Predictions of a model fitted to DFT for possibly hypothetical materials (not calculations)

Task: estimate the ML-r2SCANh result for Bi2Ta4Eu2BaO18 in P-1.
Answer: electronic permittivity 4.85

Task: estimate the ML-r²SCAN result for CuCaS2 in R-3m.
Answer: shear modulus 19.4 GPa

Q: What does ML-r2SCAN with HSE06 band edges give for Se on P's site in PtP2 in Pa-3 (remark: further charges may be stable)?
A: The transition level above valence band (+1/0) is 1.49 eV.

Task: estimate the ML model of a learned potential result for amorphous Mn62Si32La6 oxide.
Answer: density 3.43 g/cm³